compound & functional & remark & ρ [g/cm3] \\
\hline
amorphous hafnium magnesium oxynitride (Hf0.58Mg0.42O1.333N0.165) & ML-r²SCAN+rVV10 & a learned potential made the glass & 7.52 \\
a-Te0.57Se0.32Sb0.11 & ML-r²SCAN+rVV10 & a learned potential made the glass & 5.46 \\
a-S0.51As0.49 & ML-r²SCAN+rVV10 & a learned potential made the glass & 3.35 \\
a-Ge0.5Te0.44Se0.06 & ML-r²SCAN+rVV10 & a learned potential made the glass & 5.45 \\
a-S0.66Te0.24Zn0.1 & ML-r²SCAN+rVV10 & a learned potential made the glass & 3.47 \\
a-S0.5Ge0.41Te0.09 & ML-r²SCAN+rVV10 & a learned potential made the glass & 3.58 \\
a-Zn0.58Hf0.26Ge0.16O1.42 & ML-r²SCAN+rVV10 & a learned potential made the glass & 6.60 \\
amorphous Co65Fe31Cu4 & ML-r2SCAN & a learned potential made the glass & 8.46 \\
Ba0.69B0.31 metallic glass & ML-r2SCAN & a learned potential made the glass & 4.31 \\
amorphous hafnium lutetium silicon oxynitride (Hf0.55Lu0.4Si0.05O1.137N0.442) & ML-r²SCAN+rVV10 & a learned potential made the glass & 9.41 \\
amorphous Zr56B31Ta8W5 & ML-r2SCAN & a learned potential made the glass & 7.59 \\
amorphous In45Al35Si20 oxide & ML-r²SCAN+rVV10 & a learned potential made the glass & 4.74 \\
Fe0.66B0.22Co0.12 metallic glass & ML-r2SCAN & a learned potential made the glass & 7.46 \\
a-As0.45Te0.28Ge0.27 & ML-r²SCAN+rVV10 & a learned potential made the glass & 5.17 \\
a-Ta0.61Ti0.29Bi0.1O2.25 & ML-r²SCAN+rVV10 & a learned potential made the glass & 6.91 \\
Co0.52Fe0.33Ta0.11Zr0.04 metallic glass & ML-r2SCAN & a learned potential made the glass & 9.69 \\
a-Zr0.71Al0.29O1.86 & ML-r²SCAN+rVV10 & a learned potential made the glass & 4.97 \\
a-Hf0.37Ta0.32Lu0.31O2 & ML-r²SCAN+rVV10 & a learned potential made the glass & 8.95 \\
amorphous As45Ag5Se34Hg16 & ML-r²SCAN+rVV10 & a learned potential made the glass & 5.83 \\
a-Zn0.78In0.08Ga0.07Sn0.07O1.15 & ML-r²SCAN+rVV10 & a learned potential made the glass & 5.80 \\
Co0.61Ge0.34P0.05 metallic glass & ML-r2SCAN & a learned potential made the glass & 8.29 \\
a-Ta0.62Nb0.22Bi0.16O2.34 & ML-r²SCAN+rVV10 & a learned potential made the glass & 6.99 \\
a-Ag0.61S0.2La0.19 & ML-r²SCAN+rVV10 & a learned potential made the glass & 7.68 \\
a-La0.47Ta0.24Ti0.18W0.11O1.99 & ML-r²SCAN+rVV10 & a learned potential made the glass & 6.48 \\